zinc metasilicate in Cm / ML-DFT-HSE06 / E_form: -2.35 eV per atom
Cr5Si3 in I4/mcm, neutral Cr vacancy, Cr-rich / ML-DFT-r2SCAN / formation energy E_f: 1.03 eV
(0 0 1) MgZnHfO4 surface in P4322 / an ML model of the study of adsorption in HSE06+D4 (starting from r2SCAN's structures) / OH adsorption energy (HSE06+D4): 1.59 eV
Nb3Si8SbPd4W2 in Pmm2 / ML-DFT-r2SCAN / bulk elastic modulus: 183 GPa
(1 1 0) SrCa2LaS4 surface in P2/m / an ML model of the study of adsorption in HSE06+D4 (starting from r2SCAN's structures) / H adsorption energy (HSE06+D4): -0.24 eV
TaV7Bi4O22 in P63cm / ML-r2SCAN+U / E_form: -2.23 eV per atom
amorphous Hf0.67Mg0.23Sc0.1OxNy (N/(N+O) = 0.5) / ML-DFT-r2SCAN (remark: a learned potential made the glass) / dielectric constant κ (static): 22.0
Rb6SrLi4Cd2Cu2Sb6 in P-1 / ML-r2SCAN+rVV10 / E_form: -0.60 eV per atom